Properties predicted by machine learning for possibly hypothetical materials (not first-principles results).

Calculations on Ba5PtAg (P21/m) with ML-DFT-r2SCAN yield a heat of formation of -0.36 eV per atom.
Calculations on K3PaPu2S6 (No. 12) with ML-r2SCAN+rVV10 yield an estimated band gap E_g of 0.00 eV.
With ML-DFT-r2SCAN, we obtain for amorphous Si61Lu29Ti10 oxide (remark: a learned potential made the glass) a total dielectric constant (electronic + ionic) of 7.7.
With ML-r2SCAN+rVV10, quasi-harmonic to first order, we obtain for Tm13Al2 (No. 12) a mean linear thermal expansion coefficient at 300 K from r2SCAN of 9.4 10⁻⁶/K.
With ML-r2SCAN+rVV10 with HSE06 band edges, we obtain for MoO3(100) [Pnma]/HfZrO4(001) [P-1] [baddeleyite (001)] an E_v(MoO3) - E_v(HfZrO4) of -1.58 eV.
Calculations on Al on Zn's site in CdZnAs4 (Pc) with ML-DFT-HSE06 (remark: further charges may be stable) yield a donor level (+/0) above E_v of 1.39 eV.
With ML-DFT-r2SCAN, we obtain for LaFe4Si2 (No. 139) an α_V/3 at 300 K of 12.1 10⁻⁶/K.
Calculations on a-P0.41Se0.39S0.2 with ML-r2SCAN+rVV10 (remark: a learned potential made the glass) yield an energy of formation ΔE_f of -0.03 eV per atom.
With ML-DFT-r2SCAN, we obtain for ZrNiCo (No. 74) a heat of formation of -0.30 eV per atom.
Calculations on the Sn–Cu antisite pair in Cu2SnO5 (No. 3) (charge: 0) with ML-DFT-r2SCAN yield a formation energy of a close antisite pair of 0.78 eV.
Calculations on the (021) surface of W3ReGe8 (Cmmm) with ML-DFT-r2SCAN yield a H adsorption energy (r2SCAN) of -0.44 eV.
With ML-DFT-r2SCAN, we obtain for a (112)-oriented ScHfRuRh surface (No. 99) an E_vac − E_F of 3.85 eV.
Calculations on Sr2Al2Se5 (P-1) with ML-r2SCAN+rVV10 yield a Tr(κ_L)/3 of the isotopically pure material at 300 K (BTE, r2SCAN functional) of 1.11 W/mK.
Calculations on a-BHfOxNy (B:Hf = 80:20, O:N = 87:13) with ML-r2SCAN+rVV10 (remark: a learned potential made the glass) yield a ρ of 3.73 g/cm3.
With an ML model of a dielectric-dependent hybrid+SOC, we obtain for Ba0.5Pb0.5HfO3/PbSn0.75Ti0.25O3 on SrTiO3(001) (remark: this method failed a lab check) an E_v(Ba0.5Pb0.5HfO3) - E_v(PbSn0.75Ti0.25O3) of -0.01 eV.
Calculations on the junction between GaAs0.1875Sb0.8125 and In0.3125Ga0.6875As, strained to GaAs (001) with ML-HSE06+SOC (remark: this method failed a lab check) yield an E_c(In0.3125Ga0.6875As) - E_c(GaAs0.1875Sb0.8125) of -0.47 eV.
With ML-DFT-r2SCAN, we obtain for Ga4BiPt3 (No. 31) a bulk elastic modulus of 117 GPa.
With ML-DFT-r2SCAN, we obtain for Ra2HfZr7Te2O22 (No. 2) (for T = 300 K) a lattice thermal conductivity without isotope scattering of 2.23 W/mK.
With ML-DFT-r2SCAN, we obtain for Y25InFe6Si11 (No. 1) a heat of formation of -0.49 eV per atom.
With ML-DFT-r2SCAN, we obtain for La15RuO16Se4S8 (No. 25) a heat of formation of -2.99 eV per atom.
Calculations on P-3m1 PtSe2(0001) on Pnna BiTaO4(010) with ML-r2SCAN+rVV10 (remark: this method failed a lab check) yield an interfacial work of separation of 0.25 J m-2.
Calculations on MgSi3Te3AsSe5 (No. 12) with ML-DFT-HSE06 yield an electronic dielectric constant of 8.6.
Calculations on ordered ZnSe0.5S0.5 (No. 122) with ML-HSEsol yield a total (electronic + ionic) dielectric constant of 8.7.
Calculations on a (101)-oriented NaFeO2 surface (No. 62) with ML-DFT-r2SCAN yield an IP of 3.86 eV.